compound & space group & functional & result \\
\hline
Al₂HgS₄ & Imma, #74 & ML-r2SCAN, quasi-harmonic to first order & mean linear thermal expansion coefficient at 300 K from r2SCAN 7.3 ppm/K \\
PdErAs & Pnma, #62 & ML-r2SCAN, quasi-harmonic to first order & mean linear thermal expansion coefficient at 300 K from r2SCAN 13.2 ppm/K \\
Cr₇Al₂Nb₇Sc₃B₉ & P4̄2m, #111 & ML-r²SCAN & mean linear CTE at 300 K 6.5 ppm/K \\
Sn₂CuBr₆ & Pa3̄, #205 & ML-r2SCAN, quasi-harmonic to first order & mean linear thermal expansion coefficient at 300 K from r2SCAN 29.7 ppm/K \\
ThY₂N₃ & I4/mmm, #139 & ML-r2SCAN, quasi-harmonic to first order & mean linear thermal expansion coefficient at 300 K from r2SCAN 7.7 ppm/K \\
LaW2As5 & Pm & ML-r2SCAN, quasi-harmonic to first order & mean linear thermal expansion coefficient at 300 K from r2SCAN 8.2 ppm/K \\
Fe3O2(BO3) & Pnma & ML-r²SCAN & mean linear CTE at 300 K 8.0 ppm/K \\
Pt₅Ni₃Ti₇Ca & Imm2, #44 & ML-r²SCAN & mean linear CTE at 300 K 9.4 ppm/K \\
V₄Ta₂Si₃ & I4/m, #87 & ML-r2SCAN, quasi-harmonic to first order & mean linear thermal expansion coefficient at 300 K from r2SCAN 6.5 ppm/K \\
HgAg₂SiS₄ & P4, #75 & ML-r²SCAN & mean linear CTE at 300 K 9.8 ppm/K \\
Pb₂Sn₂AgCs₃ & Pmmn, #59 & ML-r2SCAN, quasi-harmonic to first order & mean linear thermal expansion coefficient at 300 K from r2SCAN 27.1 ppm/K \\
SrNdGaO4 & Aem2 & ML-r2SCAN, quasi-harmonic to first order & mean linear thermal expansion coefficient at 300 K from r2SCAN 9.7 ppm/K \\